Properties predicted by machine learning for possibly hypothetical materials (not simulated directly):

ML-RPBE run on Ac₂O₂Pb (I4/mmm, #139), (103) surface plane finished: adsorption energy of N by RPBE = 0.2 eV
ML-RPBE run on As₂CrNi (Pnnm, #58), (100) surface plane finished: adsorption energy of H by RPBE = -0.1 eV
an ML model of the study of adsorption in HSE06 (starting from r2SCAN's structures) run on Mg8Bi2Ga (C2/m), (51-1) surface finished: adsorption energy of S by HSE06 = -1.8 eV
ML-BEEF-vdW, on RPBE's structures run on Cd₂MgSe₃ (Imm2, #44), (130) surface plane finished: adsorption energy of H by BEEF-vdW = 1.5 eV
ML-RPBE run on KB3N2H12 (I4/mcm), (210) surface finished: adsorption energy of H by RPBE = 1.3 eV
ML-RPBE run on Ag₂AlZr₂ (I4/mmm, #139), (112) surface plane finished: adsorption energy of H by RPBE = -0.7 eV
ML-r2SCAN run on HfN₃Sc₂ (P3̄m1, #164), (112̄1) surface plane finished: adsorption energy of CO by r2SCAN = -1.3 eV
ML-RPBE run on In₂O₇W (P4/nmm, #129), (001) surface plane finished: adsorption energy of OH by RPBE = 1.7 eV
an ML model of the study of adsorption in HSE06+D4 (starting from r2SCAN's structures) run on Ba2Fe2O7 (R3m), (0001) surface finished: adsorption energy of CO by HSE06+D4 = -0.8 eV
ML-RPBE run on Ca₃GaNi (Cmcm, #63), (010) surface plane finished: adsorption energy of H by RPBE = -0.5 eV
an ML model of the study of adsorption in HSE06+D4 (starting from r2SCAN's structures) run on orthorhombic calcium bismuth tantalate, (130) surface plane finished: adsorption energy of H by HSE06+D4 = 0.3 eV
ML-r2SCAN run on CuInPdPt (P6₃/m, #176), (101̄0) surface plane finished: adsorption energy of S by r2SCAN = -1.2 eV